Estimated by a model fitted to DFT

Compound; Method; Remark; Result
P63/mmc K3Sb(10-10) on P21/c Ba2TiO4(010); ML-r2SCAN+rVV10; -; work of interfacial separation 0.76 J m-2
Pm-3m HoRh(110) on P63/mmc TaS2(0001); ML-r2SCAN+rVV10; -; work of interfacial separation 2.23 J m-2
LaNi2(100) deposited on CaCN2(01-12); ML-r2SCAN+rVV10; this method failed a lab check: work of separation; work of interfacial separation 0.89 J m-2
LaCuO3(01-12) deposited on Pt(110); ML-r2SCAN+rVV10; -; work of interfacial separation 3 J m-2
TiSi2(010) [Fddd] deposited on CsS(011); ML-r2SCAN+rVV10; this method failed a lab check: work of separation; work of interfacial separation 0.39 J m-2
HfB2(11-20) deposited on Ni(100); ML-r2SCAN+rVV10; -; work of interfacial separation 4.24 J m-2
Cmcm HfGe2(001) on P63/mmc SrCuAs(10-10); ML-r2SCAN+rVV10; this method failed a lab check: work of separation; work of interfacial separation 1.34 J m-2
Sb2S3(100) deposited on SnTe(110); ML-r2SCAN+rVV10; -; work of interfacial separation 0.28 J m-2
Pm-3m TiTc(100) on Pnma Ca2Sn(001); ML-r2SCAN+rVV10; this method failed a lab check: work of separation; work of interfacial separation 2.37 J m-2
Pnma NaMgF3(101) on Fm-3m KBr(100); ML-r2SCAN+rVV10; -; work of interfacial separation 0.35 J m-2
Nb2B3(010) deposited on Cr2AlC(0001); ML-r2SCAN+rVV10; -; work of interfacial separation 4.74 J m-2
Li(110) on LiGaO2(010) (β-NaFeO2 structure); ML-r2SCAN+rVV10; this method failed a lab check: a work of adhesion's change between two substrates; work of separation (WoS) 2.02 J m-2
Cu(111) deposited on Ag5SbS4(010); ML-r2SCAN+rVV10; this method failed a lab check: work of separation; work of interfacial separation 1.49 J m-2
Th(110) deposited on SrBiO3(010); ML-r2SCAN+rVV10; this method failed a lab check: work of separation; work of interfacial separation 4.6 J m-2
Im-3m Ta(100) on Fd-3m HfW2(110); ML-r2SCAN+rVV10; -; work of interfacial separation 5.37 J m-2
AuSn(0001) deposited on YCo5(0001); ML-r2SCAN+rVV10; -; work of interfacial separation 3.12 J m-2